# Surrogate-model predictions for materials that may not exist (not simulated directly)

ML-r2SCAN+rVV10 run on amorphous Te60Co27Hf13 oxide (remark: a learned potential made the glass) finished: Young's modulus = 56 GPa
ML-DFT (r2SCAN) run on Y2O2S (P-3m1, trigonal), single O ↔ S site swap, charge: 0 finished: formation energy of a pair of neighbouring anti-site defects = 3.67 eV
ML-DFT (r2SCAN) run on TiCu2Ag2Pt4 (Cm) finished: plasma frequency = 4.21 eV
ML-RPBE run on Fe4Ag3As16Pd (P-6m2, hexagonal), (11-22) surface finished: ΔE_H (RPBE) = 0.03 eV
ML-DFT (r2SCAN) run on LiY8Cu3P4O8 (P-3m1), at 300 K finished: isotope-pure lattice thermal conductivity (LTC) = 4.1 W/(m·K)
ML-r2SCAN+rVV10 run on K (110)–C-terminated tungsten carbide-structured MoC (0001) interface (remark: this method failed a lab check) finished: work of interfacial separation per unit area = 1.84 J/m2
ML-DFT (r2SCAN) run on Cs2Ba24Ni3Ag8Pd (C222, orthorhombic), neutral vacancy on the cesium sublattice (V_Cs), in the cesium-rich limit finished: defect formation energy = 0.83 eV
ML-r2SCAN+rVV10 run on glassy 32.3Al2O3–25.2In2O3–42.5SnO2 (mol%) (remark: a learned potential made the glass) finished: mass density = 5.51 g/cm3
ML-r2SCAN+rVV10 run on MgLa4As5 (Immm, orthorhombic) finished: plasma frequency = 2.26 eV
ML-HSE06 with spin–orbit coupling run on ZnSe0.375Te0.625/In0.6875Ga0.3125As0.5P0.5 on InP(110) (remark: this method failed a lab check) finished: VBO (ZnSe0.375Te0.625 − In0.6875Ga0.3125As0.5P0.5) = -0.08 eV
ML-r2SCAN+rVV10 with HSE06 band edges run on Mg2Cd2Te3Se (C2, monoclinic), scandium replacing magnesium (Sc_Mg) (remark: further charges may be stable) finished: (+1/0) defect level above the top of the valence band = 2.03 eV
ML-r2SCAN with HSE06 band edges run on BaSi2 (Pnma), Al on Si's site, in the growth that favours it most (remark: further charges may be stable) finished: formation energy for E_F in the middle of the band gap = 0.96 eV
ML-r2SCAN+rVV10 with HSE06 band edges run on Ir (001)–Ga2O3 (100) (β-gallia type) interface finished: φ_Bn = 0.85 eV
ML-hybrid DFT (HSE06) run on Mg3Al2Si3O12 (Ia-3d, cubic) finished: electronic part of the relative permittivity (ε_el) = 2.84
ML-r2SCAN with HSE06 band edges run on film of MoB on GaN (10-10) (remark: this method failed a lab check) finished: φ_Bn = 0.93 eV
ML-DFT (r2SCAN) run on Sc2Ni2GeSi (P-6m2, hexagonal) finished: plasma frequency = 4.54 eV
an ML model of the study of a defect (r2SCAN+rVV10, against HSE06's band edges) run on CdGaSbSe (Pca21), interstitial H (remark: further charges may be stable) finished: defect formation energy for a midgap Fermi level, minimized over the allowed atomic chemical potentials = 1.70 eV
ML-DFT (r2SCAN) run on KLi2PS4 (I-42m, tetragonal), T = 300 K finished: isotope-pure lattice thermal conductivity (LTC) = 2.17 W/(m·K)
ML-r2SCAN+rVV10 with HSE06 band edges run on Sr2CdZnS4 (I-42m, tetragonal), ruthenium replacing strontium (Ru_Sr) (remark: further charges may be stable) finished: (0/-1) defect level above the top of the valence band = 2.07 eV
ML-hybrid DFT (HSE06) run on Ni5O7 (Cm, monoclinic) finished: electronic part of the relative permittivity (ε_el) = 7.68
ML-DFT (r2SCAN) run on MgRu2Ga2 (P4/mbm), (110) surface finished: electron work function = 3.91 eV
ML-r2SCAN+rVV10 run on C4H6FN3Zn (I-42d) finished: predicted bandgap energy = 5.26 eV
ML-r2SCAN+rVV10 on a learned potential's paths run on Tl3GaSb4 (P-43m, cubic), thallium vacancy migration, ion charge: 3, path: the easiest finished: migration energy = 1.09 eV
ML-r2SCAN and r2SCAN+rVV10 run on ZnCd7Te8 (F-43m) finished: electronic part of the relative permittivity (ε_el) = 7.61